1. amorphous La72Ta28 oxide: ML-r2SCAN+rVV10 (remark: a learned potential made the glass) volumetric mass density 6.89 g/cm³
2. Fm-3m LiF(100) on Ia-3 Mg3P2(110): ML-r2SCAN+rVV10 (remark: this method failed a lab check) W_sep 0.48 J/m^2
3. In0.375Ga0.625As0.3125P0.6875/AlAs interface, coherently strained to (001)-oriented In0.5625Ga0.4375As: ML-HSE06 + spin-orbit coupling (remark: this method failed a lab check) valence band lineup (first layer measured from the second layer) 0.29 eV
4. non-crystalline MoGeAs (atomic ratio Mo:Ge:As = 59:17:24): ML-r2SCAN with HSE06's shift (remark: a learned potential made the glass; this method failed a lab check) estimated Tauc band gap 2.56 eV